Estimates for ideal, clean interfaces

Crystal  Functional  Remark  Work of separation [J/m²]
cubic TmAu(100)/cubic RuAl(111) interface  estimated r²SCAN+rVV10  -  4.2
rock-salt CdO(100)/monoclinic LuTaO₄(111̄) interface  estimated r²SCAN+rVV10  -  1.3
cubic YIr₂(110)/tetragonal TiGa₃(112) interface  estimated r²SCAN+rVV10  -  3.8
Pmmn Cu3Al(100) on Fddd Ag2SO4(001)  estimated r²SCAN+rVV10  this method failed a lab check: work of separation  1.5
bcc V(110)/hexagonal Nd(0001) interface  estimated r²SCAN+rVV10  -  3.1
bcc Na(110)/hexagonal Ta₂GaC(0001) interface  estimated r²SCAN+rVV10  -  1.5
Rh(111)–Co2Si-type Ni₂Si(100) interface  estimated r²SCAN+rVV10  this method has passed no lab check, and failed one on pairs that react  4.3
tetragonal CoPt(001)/cubic Ba₃SnO(110) interface  estimated r²SCAN+rVV10  -  1.3
orthorhombic Y₃Ge₅(011)/tetragonal BaSrTi₂O₆(110) [perovskite (100)] interface  estimated r²SCAN+rVV10  this method failed a lab check: work of separation  2
tetragonal CuAl₂(211)/cubic CdSe(110) interface  estimated r²SCAN+rVV10  this method failed a lab check: work of separation  0.9
body-centered tetragonal In(110)/tetragonal WSi₂(001) interface  estimated r²SCAN+rVV10  -  1.5
F-43m CdTe(110) on P-3m1 HfS2(0001)  estimated r²SCAN+rVV10  -  0.2
V(110) on LaPO4(010) (monazite structure)  estimated r²SCAN+rVV10  this method failed a lab check: a work of adhesion's change between two substrates  1
P42/mnm V8N(100) on P21/c As2Se3(010)  estimated r²SCAN+rVV10  this method failed a lab check: work of separation  3.1
cubic CoSi₂(110)/trigonal MgO₂H₂(0001) interface  estimated r²SCAN+rVV10  this method failed a lab check: work of separation  0.4
tetragonal Cu₂HgGeS₄(110)/cubic InAs(110) interface  estimated r²SCAN+rVV10  -  0.9
CsCl-type TmTl(100)/trigonal Ho₂O₂Se(011̄1) interface  estimated r²SCAN+rVV10  this method failed a lab check: work of separation  2.4
Mg(0001) on NiSi(111) (MnP structure)  estimated r²SCAN+rVV10  this method has passed no lab check, and failed one on pairs that react  2.3
hexagonal LaGa₂(0001)/orthorhombic Cu₂GeTe₃(101) interface  estimated r²SCAN+rVV10  -  2.2
Ni(001) on MoB(112) (α-MoB structure)  estimated r²SCAN+rVV10  this method has passed no lab check, and failed one on pairs that react  4.7
bcc Na(110)/cubic Cu₃Au(100) interface  estimated r²SCAN+rVV10  -  1.5
tetragonal TaO₂(100)/tetragonal CuGaSe₂(103) interface  estimated r²SCAN+rVV10  this method failed a lab check: work of separation  0.8
orthorhombic NiGe(101)/cubic Co₂MnSi(111) interface  estimated r²SCAN+rVV10  -  4.1
rutile RuO₂(110)/SiC(100) (F4̄3m) interface  estimated r²SCAN+rVV10  this method failed a lab check: work of separation  4.6
monoclinic CoGe(001)/orthorhombic V₂MoO₈(010) interface  estimated r²SCAN+rVV10  this method failed a lab check: work of separation  2.1
tetragonal Nb₃Si(100)/rhombohedral MgPdF₆(011̄2) interface  estimated r²SCAN+rVV10  this method failed a lab check: work of separation  5
Ce(001)–Ta-terminated TaN(101̄1) (tungsten carbide type) interface  estimated r²SCAN+rVV10  this method has passed no lab check, and failed one on pairs that react  3.2
orthorhombic Fe₃Al₂Si₄(001)/fluorite-type DyH₂(111) interface  estimated r²SCAN+rVV10  -  2.4
cubic Co₂MnGa(100)/orthorhombic Mg₂SiO₄(101) interface  estimated r²SCAN+rVV10  this method failed a lab check: work of separation  1.5
Sc(0001) on Ti-ended Ti3AlC2(0001) (312 MAX structure)  estimated r²SCAN+rVV10  this method has passed no lab check, and failed one on pairs that react  3.1
hexagonal Co(0001)/trigonal BaMg₂As₂(0001) interface  estimated r²SCAN+rVV10  this method failed a lab check: work of separation  1.5
Pnnm PtGe2(101) on I41/amd ScVO4(100)  estimated r²SCAN+rVV10  this method failed a lab check: work of separation  0.8